Provenance: each value below was estimated by a machine-learned model emulating the named method, and none was calculated or measured. Some random noise has been added.

The segregation energy (dopant energy at the best interface site minus that inside the semiconductor) for the Rh (fcc)/Ge(110) interface with the S_i defect (remark: an idealized interface), according to estimated r2SCAN, is about -1.67 eV.
Our estimated r2SCAN estimate of the best-site segregation energy (interface minus semiconductor interior) for the Pt/Ge(111) heterointerface hosting one N atom in an interstitial position (remark: an idealized interface) is -1.7 eV.
Result for one W atom in an interstitial position at the junction of NiGa and Si(111) (remark: an idealized interface), estimated r2SCAN level, segregation energy (minimum dopant energy over interface sites minus its energy within the semiconductor): about -3.34 eV.
The value we adopt for the estimated r2SCAN segregation energy (negative when the best interface site is more stable than a site inside the semiconductor) of one Sc atom in an interstitial position in the interfacial region of Mg (hcp)/Si(001) (remark: an idealized interface) is -1.31 eV.
As for amorphous Ta0.9Nb0.1O2.5 on Si(001) with the Zr interstitial at the interface (remark: an idealized interface; a learned potential made the glass), the bulk-to-interface transfer energy (dopant energy at the best interface site minus that in the semiconductor) with estimated r2SCAN comes out at -1.36 eV.
Based on estimated r2SCAN, the segregation energy per atom (most stable interface position minus a position inside the semiconductor) for the C interstitial at the junction of Mg (hcp) and Si(111) (remark: an idealized interface) is estimated at -1.91 eV.
With exchange and correlation described by estimated r2SCAN, the dopant segregation energy (positive if the dopant prefers the semiconductor interior to every interface site) for the LaSi/Ge(001) heterointerface hosting substitutional Sb (remark: an idealized interface) is -1.94 eV.
For a single Sc interstitial at the junction of WNi4 and Si(001) (remark: an idealized interface), estimated r2SCAN gives the segregation energy per dopant atom as -2.8 eV.
Entry for Ga on the Si sublattice placed at the amorphous Y0.6B0.4O1.5-on-Si(001) interface (remark: an idealized interface; a learned potential made the glass): estimated r2SCAN dopant segregation energy (positive if the dopant prefers the semiconductor interior to every interface site) = 0.33 eV.
Property: interface segregation energy; system: the Rh2P (relaxed from COD 1539071)/SiGe(110) interface with the Zn interstitial (remark: an idealized interface); estimated r2SCAN value: -2.6 eV.
The interface segregation energy (referenced to the dopant inside the semiconductor, negative if the best interface site attracts it) that estimated r2SCAN assigns to the LaH2/Si(111) interface with one Au atom in an interstitial position (remark: an idealized interface) is -1.0 eV.
